- Li<sub>4</sub>Ta<sub>3</sub>Bi<sub>9</sub>C<sub>2</sub>O<sub>30</sub> [P-1]: ML-r2SCAN static relative permittivity 45.2
- CsKNi2Sn8S19 [R-3]: ML-r2SCAN static relative permittivity 11.8
- CaTi<sub>2</sub>Fe<sub>7</sub>O<sub>12</sub> [I4<sub>1</sub>/amd]: ML-r2SCAN static relative permittivity 22.9
- VHfF6·5H2O [C2]: ML-PBEsol+U static relative permittivity 6.46
- Rb2Te2 [P-62m]: ML-r2SCANh static relative permittivity 5.90
- BaSO4 [Pnma]: ML-r2SCAN static relative permittivity 10.3
- BiScS3 [Pnma]: ML-r2SCAN static relative permittivity 32.5
- Li<sub>3</sub>Ca<sub>2</sub>C<sub>6</sub>O<sub>6</sub>N<sub>6</sub>F [P6<sub>3</sub>/m]: ML-r2SCAN static relative permittivity 8.9